# Learned estimates of DFT results for known or invented materials (not first-principles results)

| crystal | symmetry | system | method | remark | result |
|---|---|---|---|---|---|
| Sc6TeSe5 | P-6m2 | Te and Sc on each other's sites, charge: 0 | ML-r²SCAN | - | close anti-site pair energy 5.59 eV |
| Ag2TeS3 | Cc | interstitial H | an ML model of the study of a defect (r2SCAN, against HSE06's band edges) | further charges may be stable | defect formation energy at mid-gap under the most favorable growth conditions 1.14 eV |
| ZnSi4Ti4O | P-3m1 | (10-10) surface | ML-r2SCAN+rVV10 | - | surface energy 1.75 J/m^2 |
| Cu (111) on LaGaO3 (010) (orthorhombic perovskite type) | - | - | ML-r2SCAN+rVV10 | this method failed a lab check | work of interfacial separation per unit area 1.93 J/m^2 |
| Zr8O3Li | C2/m, no. 12 | neutral lithium vacancy, Li-rich | ML-r²SCAN | - | ΔE_f 1.38 eV |
| V5Ta5B4As2 (001) | P1, no. 1 | - | ML-r²SCAN | - | surface energy 2.56 J/m^2 |
| monolayer MoSSe (S side down) on Cu3Au(111) | - | - | ML-r2SCAN+rVV10 | - | unrelaxed work of separation W_sep 0.85 J/m^2 |
| Co(0001) on Al-ended Ti3AlC2(0001) (312 MAX structure) | - | - | ML-r2SCAN+rVV10 | this method failed a lab check | work of interfacial separation per unit area 3.85 J/m^2 |
| C6H14ClNO | P21, no. 4 | - | ML-DD-r2SCANH with spin-orbit coupling | - | predicted band-gap energy 9.36 eV |
| SrMgAsCl | P4/nmm | As vacancy | ML-DD-RSH-CAM | further charges may be stable | donor level (+/0) above E_v 2.48 eV |
| CuPd (110) on YF3 (010) (β-YF3 type) | - | - | ML-r2SCAN+rVV10 | this method failed a lab check | work of interfacial separation per unit area 0.47 J/m^2 |
| AlxGa1−xAs (x = 0.4375)/Al0.8125Ga0.1875As0.25P0.75 interface, (001) orientation, at the in-plane lattice constant of GaAs | - | - | ML-HSE06+SOC | this method failed a lab check | band offset CBM(second layer) − CBM(first layer) -0.51 eV |
| amorphous Ge34Si7Se44Te15 | - | - | an ML model of a learned potential | - | dens. 4.44 g/cm^3 |
| Bi2Hg2Se5 (210) | I-4, no. 82 | - | ML-r2SCAN+rVV10 | - | VBM depth below vacuum 5.37 eV |
| Cr4Ga12Te21Se3 | Cmmm | - | ML-HSE06 | - | predicted band-gap energy 0.66 eV |
| FeCuPt2 (111) | Fm-3m, no. 225 | - | ML-r²SCAN | - | surface energy 1.96 J/m^2 |